# Neural-network predictions for materials that may not exist (not simulated directly)

Task: estimate the ML-r²SCAN+rVV10 result for Rb5AgAuCl7 [P-1].
Answer: m_h* (∥ c) 4.8 m_e

Q: What does ML-r²SCAN+rVV10 give for C7H6InIBi4 [C2, monoclinic]?
A: The m_h* (∥ c) is 0.71 m_e.

Q: What does ML-r²SCAN+U give for BiCuVO5 [P21/m, monoclinic]?
A: The m_h* (∥ c) is 6.1 m_e.

Q: What does ML-r²SCAN give for NdCrS3 [Pnma]?
A: The m_h* (∥ c) is 1.62 m_e.

Q: What does ML-r²SCAN+rVV10 give for SrCa3Lu2TeS6 [P4/mmm]?
A: The m_h* (∥ c) is 3.9 m_e.

Task: estimate the ML-r²SCAN+rVV10 result for Cs2K2HgBi2 [R-3m].
Answer: m_h* (∥ c) 1.29 m_e

Q: What does ML-r²SCAN give for Ca2NCl [R3, rhombohedral]?
A: The m_h* (∥ c) is 25.2 m_e.

Q: What does ML-r²SCAN+U give for NiRuTaO6 [Cmmm]?
A: The m_h* (∥ c) is 2.25 m_e.